{"compound": "Ir2NiHf3As2Ge", "space_group": "P-1", "method": "ML-DFT-r2SCAN", "C13 [GPa]": 130}
{"compound": "NiCo6Sb4", "space_group": "P-6m2", "method": "ML-DFT-r2SCAN", "C13 [GPa]": 84}
{"compound": "Cs2TeO4", "space_group": "Pnma", "method": "ML-DFT-r2SCAN", "C13 [GPa]": 16}
{"compound": "C6H13Cl2Fe2MgO11", "space_group": "Cc", "method": "ML-r²SCAN+U+rVV10", "C13 [GPa]": 15}
{"compound": "Ni5GeIrPd4Pt2", "space_group": "P-62m", "method": "ML-DFT-r2SCAN", "C13 [GPa]": 150}
{"compound": "SnInSc4N", "space_group": "Cmcm", "method": "ML-DFT-r2SCAN", "C13 [GPa]": 44}
{"compound": "BiInCdCaO6", "space_group": "P2_1", "method": "ML-DFT-r2SCAN", "C13 [GPa]": 97}
{"compound": "AgTe2", "space_group": "I4/mcm", "method": "ML-r²SCAN+rVV10", "C13 [GPa]": 41}
{"compound": "In3RuY3Ge2", "space_group": "P-62m", "method": "ML-DFT-r2SCAN", "C13 [GPa]": 58}
{"compound": "Co5B4", "space_group": "P63/mmc", "method": "ML-DFT-r2SCAN", "C13 [GPa]": 174}
{"compound": "Sr2Zn6AsRu6C3", "space_group": "Cm", "method": "ML-DFT-r2SCAN", "C13 [GPa]": 78}
{"compound": "Sr3Rh2Ge4", "space_group": "C2/m", "method": "ML-DFT-r2SCAN", "C13 [GPa]": 32}
{"compound": "GaScLa2N", "space_group": "P4/mmm", "method": "ML-DFT-r2SCAN", "C13 [GPa]": 43}
{"compound": "In2YF8", "space_group": "C2/m", "method": "ML-DFT-r2SCAN", "C13 [GPa]": 59}
{"compound": "SnAg3K2As12P", "space_group": "P2_1/m", "method": "ML-r²SCAN+rVV10", "C13 [GPa]": 19}
{"compound": "Y3Al3RhIrCu", "space_group": "P-6", "method": "ML-DFT-r2SCAN", "C13 [GPa]": 94}